Neural-network predictions for known or invented materials:

ML-r²SCAN+rVV10 predicts that Ag2PS5 [Cm] has a S-wave velocity V_S of 1.74 km/s.

ML-DFT-r2SCAN gives Sc2V2Sn [P4/mbm] a ρ of 5.23 g cm⁻³.